Properties predicted by machine learning for real and hypothetical materials (not first-principles results):

ML-r2SCAN+rVV10 with HSE06 band edges gives P63/mmc Re(0001) on R-3m KHoS2(10-11) (remark: this method failed a lab check; 4f levels left out) a Schottky barrier Φn of 0.71 eV.
ML-r2SCAN+U gives rhombohedral B2GeMnO6(0001) in R-3 a surface energy σ of 1.08 J m⁻².
ML-r2SCAN+rVV10 with HSE06 band edges gives a film of cubic BaF2 (111) on orthorhombic Bi2SiO5 (110) a VBM of the film relative to the substrate of -2.83 eV.
ML-r2SCAN+rVV10 predicts that La6InTe5 in C2/m has an ωp of 3.35 eV.
ML-r2SCAN+rVV10 predicts that Tl (0001) on top of orthorhombic perovskite-type SrSnO3 (001) (remark: this method failed a lab check) has an ideal work of separation of 0.81 J m⁻².
ML-RPBE predicts that tetragonal Ir4Rh5(301) in I4/mmm has a RPBE adsorption energy of N of -0.32 eV.
ML-r2SCAN with HSE06 band edges gives TaGe2 on β-Ga2O3(-201) (remark: this method failed a lab check) a Schottky barrier Φn of 0.28 eV.
ML-r2SCAN+rVV10 with HSE06 band edges predicts that a film of tetragonal CdAs2 (100) on SnSe (100) (Pnma) has a VBM of the film relative to the substrate of 0.12 eV.
ML-r2SCAN+rVV10 with HSE06 band edges predicts that a film of hexagonal NiSb (0001) on cubic GaSb (110) (remark: this method failed a lab check) has a Schottky barrier Φn of 0.59 eV.
ML-r²SCAN gives orthorhombic LaO4V in Cmc21 a high-frequency relative permittivity of 5.47.
ML-HSE06 gives triclinic Cd6Cs3F19Mg2NNa3 in P-1 a predicted Eg of 2.51 eV.
ML-r²SCAN predicts that orthorhombic GaInPt in Pnma has an ωp of 6.37 eV.